Machine-learning estimates, not calculations

Pm-3m ScPt(110) on R-3m CsICl2(10-11)
functional: ML-predicted r2SCAN+rVV10
remark: this method failed a lab check: work of separation
work of separation: 2.13 J/m²